Estimated by a model fitted to DFT

- rutile GeO2, first-neighbour pair formed by I at a site normally held by O and one H atom in an interstitial position: surrogate HSE06 (remark: shallow levels aren't counted) (+2/0) level measured from the valence band maximum 3.69 eV
- NiSi (Pnma), Ag hopping via vacancies, orthorhombic, on Si's site, paired with a vacancy of Si: surrogate r2SCAN migration energy 1.88 eV
- wurtzite GaN (P63mc), extra, interstitial hydrogen atom beside a magnesium atom occupying a gallium site: estimated HSE06 equilibrium binding energy at the valence band's top 0.98 eV
- litharge-type SnO, substitutional N on the O sublattice paired with an extra, interstitial Fe atom: ML-estimated HSE06 E_B (neutral) 1.4 eV
- TiO2, +1 state of F_O with a neighbouring V_O, anatase: ML-predicted HSE06 energy barrier for diffusion (excluding formation) 2.54 eV
- 3C-SiC (F-43m), Cr atom at an interstitial site beside N replacing a C atom: ML-HSE06 binding energy associated with N_C(+1) + Cr_i(+2) → N_C–Cr_i(+3) -0.99 eV
- zinc-blende SiGe (F-43m), 1NN complex of Mg substituting for Ge with the Ni_i defect, an ordered alloy: estimated HSE06 (remark: shallow levels aren't counted) ε(0/-1) referenced to the valence band edge 0.38 eV
- bulk 2H-MoS2, 1NN complex of one B atom in place of a host Mo atom with Se at a site normally held by S: estimated HSE06 (remark: shallow levels aren't counted) -1/-2 charge-state transition energy above the VBM 0.69 eV
- hexagonal La2O3, Cu atom at an interstitial site beside a Se atom occupying an O site: ML-estimated HSE06 (remark: shallow levels aren't counted) transition level for +2/+1 relative to the VBM 1.91 eV
- zircon, ZrSiO4, Cl_i defect and a single C atom replacing O side by side: estimated HSE06 (remark: shallow levels aren't counted) ε(-1/-2) − E_V 5 eV
- GaSb-I, one Sn atom in place of a host Ga atom with Fe at a site normally held by Ga as its nearest neighbour: ML-estimated HSE06 energy gain upon Fe_Ga(-1) + Sn_Ga(+1) → Fe_Ga–Sn_Ga(0) 0.25 eV
- zinc-blende ZnTe, O replacing a Te atom paired with a Co interstitial: ML-estimated HSE06 pair binding energy (O_Te(0) + Co_i(0) → O_Te–Co_i(0)) 0.38 eV
- monoclinic ZrO2 (P21/c), In_Zr-Mg_Zr pair: ML-predicted HSE06 binding energy at E_F = the host's own trapped hole's level 0.6 eV
- HfSiO4 (I41/amd), interstitial F atom and As on the Si sublattice on neighbouring sites: estimated HSE06 (remark: shallow levels aren't counted) 0/-2 ionization level above the VBM 4.86 eV
- silicon, Pt on Si's site next to interstitial K: ML-HSE06 pair binding energy (Pt_Si(+1) + K_i(+1) → Pt_Si–K_i(+2)) -0.07 eV
- CuAu-I ordered InGaAs2, H interstitial paired with interstitial K, an ordered alloy: ML-estimated HSE06 binding energy when E_F lies at the valence band's top -0.2 eV
- rock-salt MgO, In_Mg substitutional defect with Li at a site normally held by Mg as its nearest neighbour: ML-HSE06 (remark: shallow levels aren't counted) E(+1/0) − E_VBM 0.01 eV
- Hf0.5Zr0.5O2 in hafnia's polar orthorhombic form, with Hf and Zr in alternate (001) planes, Cu on Hf's site next to W on Hf's site: estimated HSE06 (remark: shallow levels aren't counted) transition level above valence band (-4/-5) 5.31 eV
- polar orthorhombic HfO2, Na on Hf's site next to P on O's site: estimated HSE06 binding energy of the complex formed via Na_Hf(-3) + P_O(+1) → Na_Hf–P_O(-2) 1.32 eV
- rock-salt TiC, S on the Ti site paired with a Ti vacancy: estimated r2SCAN energy barrier for diffusion (excluding formation) 4.96 eV
- rutile SnO2 (P42/mnm), Cr interstitial and one Ni atom in place of a host Sn atom on neighbouring sites: ML-predicted HSE06 (remark: shallow levels aren't counted) depth of the +1/0 level below the CBM 0.68 eV
- tetragonal SrTiO3, Ga on Sr's site next to a vacancy of Ti: ML-estimated HSE06 pair binding energy (Ga_Sr(+1) + v_Ti(-4) → Ga_Sr–v_Ti(-3)) 0.5 eV
- θ-Al2O3, interstitially diffusing Ag with charge 0: estimated r2SCAN migration barrier 0.21 eV
- wurtzite AlN (P63mc), extra Na atom between lattice sites as a nearest neighbour of a single Sn atom replacing Al: ML-estimated HSE06 (remark: shallow levels aren't counted) thermodynamic +2/0 level above the valence band 3.76 eV
- cubic Sc2O3 (#206), vanadium diffusing interstitially, bixbyite, 5+ charge state: surrogate HSE06 hybrid DFT migration barrier 2.05 eV
- bulk 2H-WS2, first-neighbour pair formed by the H_i defect and Ti on the W sublattice: surrogate HSE06 binding energy for Ti_W(-1) + H_i(+1) → Ti_W–H_i(0) 0.93 eV
- bulk 2H-WSe2, nearest-neighbour configuration of Ti occupying one W site and interstitial Li: ML-HSE06 equilibrium binding energy at the conduction band's bottom 0.87 eV
- Y3Al5O12 (Ia-3d), interstitially diffusing Ga [+3], garnet: ML-predicted r2SCAN rate-limiting migration barrier 0.83 eV
- monoclinic Ga2O3, Te_O-Mn_i pair: ML-predicted HSE06 binding energy for Te_O(+3) + Mn_i(+3) → Te_O–Mn_i(+6) -1.65 eV
- zinc-blende InP, single Cl atom replacing P and the P-on-In substitution on neighbouring sites: ML-predicted HSE06 complex binding energy for total charge +1 1.49 eV
- zinc-blende AlAs, complex of a vacant arsenic site and interstitial nitrogen: estimated HSE06 fixed-charge binding energy for v_As(+1) + N_i(+1) → v_As–N_i(+2) 2.1 eV
- rhombohedral LaAlO3, vacancy of Al next to a vacancy of Al: ML-estimated HSE06 pair binding energy at total charge -4 0.05 eV